These calculated values have been blurred a little, so none is exact.

Note on sample 1 of the contact of amorphous Ti0.50Si0.50 on silicon with Si replaced by Ga at plane 3, site 1 (4 Si neighbours): segregation energy from the bulk with approximate r²SCAN (VASP, relaxed, k points: 4) is -1.17 eV.
Density functional theory with approximate DFT (r2SCAN) puts the energy relative to the main interface site (as an interstitial, in the interface) for F as an interstitial at the interface of Ge on Si(001) (1.69×10¹⁴ per cm²) at -0.03 eV.
The approximate hybrid DFT (HSE06) data give the binding energy (positive if they attract) (between neutral defects) for the Ca-Ge pair (CaGa–GeGa) in β-Ga2O3 (C2/m) as 3.8 eV.
For the As-vacancy pair (AsGe–VO) in tetragonal GeO2, approximate PBE0 gives the transition level above valence band (+1/-1) as 4.14 eV.
We report the approximate hybrid DFT (HSE06) transition level below conduction band (+1/0) for the N-Sn pair (NO–SnGa) in InGaZnO4 (P2/m, compositionally ordered alloy) as 1.5 eV.
For a system consisting of the Ga-vacancy pair (GaAl–VN) in AlN (remark: at or just beyond a band edge in HSE06), the approximate DFT (r2SCAN) transition level above valence band (-2/-3) is 5.42 eV.
Approximate DFT (r2SCAN) | B in place of Al or Ga at the interface of Al0.25Ga0.75N on GaN(0001) (0.71×10¹⁴ per cm²) | segregation energy (from the interior of GaN) | 0.0 eV
System: the Hf-O pair (Hf_Si–O_i) in beta-Si3N4; functional: approximate DFT (r2SCAN); transition level above valence band (0/-2): 1.00 eV.
